Output of a DFT surrogate for real and hypothetical materials:

ML-r2SCAN with hybrid band edges gives a-Al0.6P0.4O1.9 deposited on silicon (remark: a learned potential made the glass; this method failed a lab check) an electron barrier of 2.72 eV. ML-r2SCAN with hybrid band edges gives a-Y0.7Hf0.3O1.2N0.3 deposited on 4H-SiC (remark: a learned potential made the glass; this method failed a lab check) an electron barrier of 0.04 eV.